Surrogate-model predictions

Task: estimate the surrogate r2SCAN+rVV10 result for F-43m SiGe(110) on I-42d MgGeP2(110).
Answer: work of separation 2.33 J/m²

Task: estimate the surrogate r2SCAN+rVV10 result for SrPd2(111) with a Li(111) overlayer.
Answer: work of separation 1.76 J/m²

Task: estimate the surrogate r2SCAN+rVV10 result for Fd-3m YRh2(100) on I4/mmm TiGa3(112).
Answer: work of separation 3.55 J/m²

Q: What does surrogate r2SCAN+rVV10 give for RbLaO2(0001) with a cubic ZnS(111)B overlayer?
A: The work of separation is 0.41 J/m².